Compound  Functional  Remark  Hole barrier from the first layer into the second [eV]
Zn0.5625Mg0.4375S0.125Se0.875/In0.125Al0.6875Ga0.1875P heterojunction grown on GaAs0.6875Sb0.3125(001)  ML-HSE06 + spin-orbit coupling  this method failed a lab check  -0.8
In0.125Al0.0625Ga0.8125As/Al0.6875In0.3125P heterojunction grown on GaAs(001)  ML-HSE06 + spin-orbit coupling  this method failed a lab check  0.8
In0.3125Al0.6875N/Mg0.1875Cd0.125Zn0.6875O on ZnO(0001)  ML-HSE06 + spin-orbit coupling  this method failed a lab check  0.0
InAs0.625P0.375/In0.625Al0.375As0.75P0.25 on GaAs(001)  ML-HSE06 + spin-orbit coupling  this method failed a lab check  0.2
In0.375Ga0.625As0.5625P0.4375/In0.375Al0.125Ga0.5As0.5625P0.4375 on InP(001)  ML-HSE06 + spin-orbit coupling  this method failed a lab check  0.1
InSb/Ga0.3125In0.6875Sb heterojunction grown on Hg0.375Mg0.625Te(001)  ML-HSE06 + spin-orbit coupling  this method failed a lab check  0.1
ZnTe0.0625S0.9375/Al0.125In0.875As heterojunction grown on GaAs(001)  ML-HSE06 + spin-orbit coupling  this method failed a lab check  -1.2
Zn0.8125Mg0.1875Se0.4375Te0.5625/In0.375Al0.1875Ga0.4375Sb heterojunction grown on InP(001)  ML-HSE06 + spin-orbit coupling  this method failed a lab check  -1.4
Ga0.3125Al0.6875P/In0.625Ga0.375As0.5P0.5 heterojunction grown on GaAs(110)  ML-HSE06 + spin-orbit coupling  this method failed a lab check  -0.7
Si0.4375Ge0.5Sn0.0625/In0.4375Al0.3125Ga0.25P on Si0.75Ge0.25(001)  ML-HSE06 + spin-orbit coupling  this method failed a lab check  0.9
ZnTe0.5625Se0.4375/Ga0.75Al0.25Sb heterojunction grown on AlAs0.25Sb0.75(001)  ML-HSE06 + spin-orbit coupling  this method failed a lab check  -0.9
In0.1875Ga0.8125As0.5625P0.4375/In0.25Al0.75As0.6875Sb0.3125 on GaAs(001)  ML-HSE06 + spin-orbit coupling  this method failed a lab check  -0.4
InP/In0.3125Al0.625Ga0.0625As on Zn0.375Cd0.625Se(001)  ML-HSE06 + spin-orbit coupling  this method failed a lab check  -0.2
Ga0.6875In0.3125Sb/Ga0.5625Al0.4375Sb heterojunction grown on GaSb(001)  ML-HSE06 + spin-orbit coupling  this method failed a lab check  0.3
Zn0.625Mg0.375S0.9375Te0.0625/Al0.0625Ga0.9375As0.75Sb0.25 on GaAs(001)  ML-HSE06 + spin-orbit coupling  this method failed a lab check  -1.7
Ge0.03125Si0.96875/Ge0.0625Si0.9375 heterojunction grown on Ge(001)  ML-HSE06 + spin-orbit coupling  this method failed a lab check  0.0